Estimates, from a fitted model

Columns: ML-estimated lattice constant a [Angstrom]; ML-estimated thermal conductivity κ [W/mK]; ML-estimated volume per atom V₀ [Å³]; ML-estimated energy of formation [eV/atom]
Gd2O2(CCs2) [P-3m1] | 4.80 1.5 23.9 -1.8
BaHN [P6/m] | 5.76 2.2 17.96 -0.72
Si3Mn5O11 [P-6] | 8.4 3.1 11.48 -2.6
Ba2NF [Fd-3m] | 7.5 1.0 23.1 -2.0
YAgZnP2 [P-3m1] | 4.05 2.3 19.37 -0.8
Na6CrCl8 [Fm-3m] | 11.0 1.3 23.2 -2.0
CaSr2Bi2Se4F4 [I4/mmm] | 4.14 1.0 22.1 -2.3
Na3VP3RbO9 [P2_13] | 9.3 1.9 13.55 -2.5
Mn3IrC [Pm-3m] | 3.89 13 11.87 -0.16
Cs3V2NdO8 [P-3m1] | 6.15 1.4 19.44 -2.7
BaHgGe [P63/mmc] | 4.71 1.2 29.9 -0.54
Ti3Sb7 [Im-3m] | 8.6 3.7 22.1 -0.42
Mg5Pt9Si7 [P-6] | 8.6 14 15.16 -0.8
Mg2Cu3Si0.99Sn0.01 [P6_3/mmc] | 5.21 59 14.38 -0.23
LiFeC3NO4 [P213] | 8.7 4.1 15.19 -1.1
Sc12Ni6Pt [Im-3] | 9.3 2.8 18.73 -0.53
Dy2Mn2I [P-6m2] | 4.50 1.9 24.5 -0.59
CoCl3 [R-3c] | 6.10 1.9 21.0 -0.9
NaBiC8O8 [P4/mcc] | 9.9 2.1 13.44 -0.8
LaSb2P2 [I4/mmm] | 4.92 11 25.4 -0.70
Nd0.96Gd0.04AlO3 [R-3c] | 5.67 6.4 10.65 -3.7
TbMn6Sb6 [P6/mmm] | 5.47 6.2 20.7 -0.34
DySc3 [Pm-3m] | 3.71 12 26.4 -0.10
Mn6Te2Rh [P-62m] | 5.84 3.8 16.46 -0.24